Estimates, from a fitted model

# ML-estimated static relative permittivity; ML-estimated CTE [10⁻⁶/K]
Sc0.6Fe0.4PO4: 9.7 4.9
B1 Ge1 Li1 S4 (I-4): 8.0 11.7
BaTeTaO6: 15.9 7.6
corundum-type Co2O3: 12.9 8.2
B0.99Al0.01P (F-43m): 9.4 3.0
Co3Se4O10F2: 8.0 15.9
PbSn0.79Ti0.21O3: 140 8.6
Hf0.999Ti0.001O2: 17.7 5.9
Fe2 Mo3 S8: 18.1 10.7
Ge3 O9 Ru1 Sr1 (P-6c2): 8.8 5.3
O3 Rh1 Yb1: 16.4 8.1
Lu1 O6 Sn1 Ta1: 18.4 5.1
K0.95Na0.05Cl: 4.89 39.1
CsSbO3: 9.3 19.0
Br2 O7 Pr2 Ta2: 21.7 11.2
F7 H3 K4: 5.5 31.8